At the ML-DFT (r2SCAN) level, Zr8O2N3 (R-3m) shows a plasma frequency of 2.7 eV.